Predictions of a model fitted to DFT for materials that may not exist

Crystal & Space group & Case & Theory & Migration barrier [eV] \\
\hline
ordered Rb$_{0.5}$K$_{0.5}$PtO$_2$ & Amm2, No. 38 & Pt hopping between interstitial positions, ion charge: 2, path: the easiest & ML-r2SCAN on a learned potential's paths & 0.76 \\
tin disulfide (SnS$_2$) & Fd-3m, No. 227 & S vacancy (V$_{S}$) diffusion, ion charge: 3, path: the easiest & ML-r2SCAN+rVV10 on a learned potential's paths & 1.08 \\
Al$_3$MnOs & I4mm, No. 107 & Os hopping between interstitial positions, path: the easiest & ML-r2SCAN on a learned potential's paths & 1.25 \\
AuCuS & Pnma & Au migration by the vacancy mechanism, charge: 1, path: the easiest & ML-r2SCAN on a learned potential's paths & 0.42 \\
KInO2 & R-3m & K migration by the vacancy mechanism, charge: 1, path: the easiest & ML-r2SCAN on a learned potential's paths & 0.49 \\
As$_6$Ca$_5$Sn$_2$ & Pbam, No. 55 & Ca hopping between interstitial positions, ion charge: 2, path: the easiest & ML-r2SCAN+rVV10 on a learned potential's paths & 0.75 \\
RbThTe2F & P21/m & F migration by the interstitial mechanism, charge: -1, path: the easiest & ML-r2SCAN+rVV10 on a learned potential's paths & 0.55 \\
B$_2$NRh$_2$Sr & I4/mmm, No. 139 & N vacancy (V$_{N}$) diffusion, path: the easiest & ML-r2SCAN on a learned potential's paths & 2.61 \\
manganese pyrovanadate (Mn$_2$V$_2$O$_7$) & C2/m, No. 12 & Mn vacancy (v$_{Mn}$) diffusion, ion charge: 2, path: the easiest & ML-HSE06 on a learned potential's paths & 0.87 \\
MgTe & Fm-3m & Te migration by the interstitial mechanism, path: the easiest & ML-r2SCAN on a learned potential's paths & 0.07 \\
AcZrO2N & Pna21 & Ac migration by the interstitial mechanism, charge: 2, path: the easiest & ML-r2SCAN on a learned potential's paths & 0.86 \\
Ba$_2$O$_4$S & I4/mmm, No. 139 & Ba vacancy (V$_{Ba}$) diffusion, ion charge: 2, path: the easiest & ML-HSE06 on a learned potential's paths & 1.33 \\
RhCuSn4 & I41/amd & Rh migration by the vacancy mechanism, path: the easiest & ML-r2SCAN on a learned potential's paths & 2.22 \\
BO$_{16}$Zn$_{15}$ & Cm, No. 8 & O vacancy (V$_{O}$) diffusion, ion charge: -2, path: the easiest & ML-HSE06 on a learned potential's paths & 1.56 \\
Ba2LaNbMoO9 & P-1 & O migration by the vacancy mechanism, charge: -2, path: the easiest & ML-HSE06 on a learned potential's paths & 0.59 \\
Mg4Te3Se & P-43m & Se migration by the interstitial mechanism, path: the easiest & ML-HSE06 on a learned potential's paths & 0.63 \\